Predictions of a model fitted to DFT for real and hypothetical materials (not simulated directly):

When a-Si₂₂.₂La₁₄.₇Mg₂.₈O₄₂.₂N₁₈.₁ is calculated with ML-HSE06 (remark: a learned potential made the glass), the estimated Eg including tail states is 4.29 eV.

When the interface between Ba₃W and a-HfO₂ is calculated with ML-r²SCAN (remark: a learned potential made the glass), the W_sep (unrelaxed) is 2.49 J/m2.

We ran ML-HSE06 on the point defect Cl_F in IrF₃ (R3̄c) (remark: further charges may be stable) and found that its acceptor ionization energy (-/0) is 3.00 eV.

When amorphous boron-carbon-nitrogen (68 at.% B, 11 at.% C and 21 at.% N, 2.341 g/cc) is calculated with ML-r2SCAN+rVV10 (remark: a learned potential made the glass), the formation energy relative to the pure elements is -0.20 eV per atom.

When the cesium tellurium bromide (111) [Fm3̄m]/MnGa(001) [P4/mmm] interface is calculated with ML-r2SCAN+rVV10 (remark: this method failed a lab check), the ideal work of separation is 1.07 J/m2.

When Si0.0625Ge0.9375/In0.9375Ga0.0625As0.4375P0.5625 on GaAs(001) is calculated with ML-HSE06+SOC (remark: this method failed a lab check), the hole barrier from Si₀.₀₆₂₅Ge₀.₉₃₇₅ into In₀.₉₃₇₅Ga₀.₀₆₂₅As₀.₄₃₇₅P₀.₅₆₂₅ is 0.50 eV.

We ran ML-r²SCAN on amorphous Sb47Mg41Ti12 oxynitride with 36% N (remark: a learned potential made the glass) and found that its energy of formation (E_form) is -1.69 eV per atom.

We ran ML-r2SCAN+U and PBEsol+U on LiSrNiF₆ (P3̄1c) and found that its static dielectric constant is 7.2.